Surrogate-model predictions

{"formula": "CaF2", "sg": "Fm-3m", "case": "Ge on Ca's site next to a vacancy of F", "xc": "ML-estimated HSE06", "remark": "shallow levels aren't counted", "transition level above valence band (-1/-2) [eV]": 8.03}
{"formula": "GaSb", "sg": "F-43m", "case": "Zr hopping via vacancies, zinc-blende, on Ga's site, paired with a vacancy of Ga, charge 0", "xc": "estimated r2SCAN", "diffusion barrier [eV]": 1.8}
{"formula": "bixbyite In2O3", "case": "Be on In's site next to Te on O's site", "xc": "ML-estimated HSE06", "remark": "shallow levels aren't counted", "transition level for +5/+3 relative to the VBM [eV]": 1.11}
{"formula": "Si3N4", "sg": "P63/m", "case": "In(i), q = +3, β-phase", "xc": "ML-estimated HSE06", "migration barrier [eV]": 0.18}
{"formula": "C", "sg": "Fd-3m", "case": "S_C-Cr_i pair", "xc": "ML-HSE06", "stabilization energy of the pair in S_C(+2) + Cr_i(+1) → S_C–Cr_i(+3) [eV]": -1.59}
{"formula": "zinc-blende SiGe", "sg": "F-43m", "case": "Al in place of one Ge atom paired with interstitial Ni, an ordered alloy", "xc": "ML-HSE06", "remark": "shallow levels aren't counted", "ε(0/-1) above the valence band maximum [eV]": 0.47}
{"formula": "bulk 2H-MoS2", "case": "first-neighbour pair formed by O substituting for S and Zn substituting for Mo", "xc": "ML-estimated HSE06", "binding energy of the pair in charge state -2 [eV]": 0.27}
{"formula": "zinc-blende CdTe", "case": "one Sn atom in place of a host Cd atom with the Ga-on-Cd substitution as its nearest neighbour", "xc": "estimated HSE06", "stabilization energy of the pair in Ga_Cd(+1) + Sn_Cd(0) → Ga_Cd–Sn_Cd(+1) [eV]": 0.17}
{"formula": "monoclinic Ga2O3", "case": "nearest-neighbor pair of interstitial N and interstitial Cr", "xc": "ML-predicted HSE06", "remark": "shallow levels aren't counted", "ε(+1/0) − E_V [eV]": 3.34}
{"formula": "zincite (ZnO)", "case": "Ga_O substitution paired with zirconium on the zinc site", "xc": "estimated HSE06", "binding energy associated with Ga_O(+3) + Zr_Zn(+2) → Ga_O–Zr_Zn(+5) [eV]": -1.89}
{"formula": "bixbyite Y2O3", "case": "nearest-neighbour configuration of one Mg atom in place of a host Y atom and one Li atom in an interstitial position", "xc": "ML-estimated HSE06", "energy lowering upon pairing, Mg_Y(-1) + Li_i(+1) → Mg_Y–Li_i(0) [eV]": 0.74}
{"formula": "WSe2", "case": "diffusing Zr interstitials in the +4 charge state, bulk 2H", "xc": "ML-predicted HSE06", "migration barrier [eV]": 1.58}